Properties predicted by machine learning for real and hypothetical materials (not first-principles results):

According to ML-r²SCAN, In2Bi2Pd3Se8 (space group Ima2) has a reflectance (650 nm) of 44.4 %. According to ML-r²SCAN, Sr2CaSiGe2Rh3 (space group P2_1/c) has a rms Fermi velocity of 3.51 ×10⁵ m/s. According to ML-r²SCAN+rVV10, Rb2KBr2F2 (space group I4/mmm) has an estimated band gap with spin-orbit coupling of 1.78 eV. According to ML-r²SCAN+rVV10 and r²SCAN, C6H12Cl2MgTe2 (space group Cmc2_1) has a strongest infrared line of 683 cm-1. At the ML-r²SCAN level, KCu4(PO4)3 (space group P-1) shows a largest atomic moment of 0.71 μB. At the ML-r²SCAN + SOC level, MnP4O11 (space group P-1) shows a valence spin splitting coefficient α of 0.0000 eV Å. According to ML-r²SCAN, Ca(OH)2 (calcium hydroxide) (space group Cm) has a strongest infrared line's intensity of 524 km/mol. According to ML-r²SCAN, BaMg10Zn2 (space group Fmmm) has an interband ε2 (5 eV) of 1.33. According to ML-r²SCAN+rVV10, NiCrTe4 (space group C2/m) has an elastic constant (C13) of 29 GPa. At the ML-r²SCAN+rVV10 with HSE06 band edges level, In on Cd's site in Ag2CdSnS4 (space group I-42m) (in the growth that favours it most) (remark: further charges may be stable) shows a formation energy with Fermi level at valence band top (charge -1) of 2.66 eV. According to ML-r²SCAN, CaAg2SiS4 (space group P-42m) has a cohesive energy of 3.93 eV/atom. At the ML-r²SCAN level, CuInGeS4 (space group I-4) (temperature: 300 K) shows a median speed (heat carriers) of 2.27 km/s. At the ML-r²SCAN, against HSE06's band edges level, Se-site As (As_Se) in CuSeCN (copper(I) selenocyanate) (space group P6_3mc) shows a defect's deepest level, from the nearer band edge of 0.93 eV. According to ML-r²SCAN with HSE06 band edges, the Lu self-interstitial (Lu_i) in LuNO4 (space group R3) (remark: further charges may be stable) has a transition level below conduction band (0/-1) of 1.38 eV. According to ML-r²SCAN + SOC, Rb3K3CaBr8 (space group R-3m) has a valence spin splitting coefficient α of 0.0000 eV Å. At the ML-r²SCAN level, SrZn2 (space group I4_1/amd) shows a resistivity times mean free path of 15.9 ×10⁻¹⁶ Ω m². At the ML-r²SCAN level, Sc4Tc3BiPdC4 (space group P-6m2) shows a states at the Fermi level of 0.424 per eV per atom. At the ML-r²SCAN level, Zr6MnGa2Cu2 (space group P4/mmm) shows an elastic constant (C33) of 138 GPa. At the ML-r²SCAN + SOC level, CaGa2Cl8 (space group I4_1/acd) shows a valence spin splitting of 0.00 meV. According to ML-r²SCAN+rVV10, F-43m AlP(110) on Pnma Ca2GeO4(010) has a shortest distance across of 1.78 Å. At the ML-r²SCAN level, GdMo2Al4 (space group I4/mmm) shows a mean sound speed of 4.21 km/s. According to ML-r²SCAN, YMg8Ti6Cd (space group I-43m) has a reflectance (633 nm) of 59.9 %. According to ML-r²SCAN, Sr2Mg2Si2AgAu3 (space group I4mm) has a lowest plasmon of 11.2 eV. According to ML-r²SCAN, SrYSiN3 (space group I4/m) has an estimated least direct gap slope with log volume of -0.77 eV.